1. monolayer arsenene on Pd(110): ML-r2SCAN+rVV10 with HSE06 band edges (remark: this method failed a lab check) electron barrier 0.98 eV